At 300 K, Ga$_{3}$Ce has an ML-estimated melting temperature of 1691 K.

One useful number: TaRh has an ML-estimated melting point of 2800 K.

ML-estimated melting temperature of AlSiPt is 1517 kelvins at RT.

We study CoI$_{3}$, whose ML-estimated melting temperature is 740 K.